Formula	Symmetry	Method	Electronic DOS at the Fermi energy [per eV per atom]
As2 Ir5 P4 Pd4 Sr3	C2	ML-DFT-r2SCAN	0.39
NbIrPdSe2O4	P4/mmm	ML-r2SCAN+rVV10	0.32